Task: estimate the ML-r²SCAN result for ZrGa4 [P4/mbm].
Answer: formation energy -0.32 eV per atom

Q: What does ML-r2SCAN and r2SCAN+rVV10 give for Fr2WS4 [Pnma]?
A: The high-frequency dielectric constant is 4.00.

Task: estimate the ML-G0W0 with spin-orbit coupling result for AcInSeS [I-4m2].
Answer: estimated energy gap 1.05 eV

Task: estimate the ML-G0W0 with spin-orbit coupling result for Cs2NaAlF6 [Fm-3m].
Answer: estimated energy gap 11.17 eV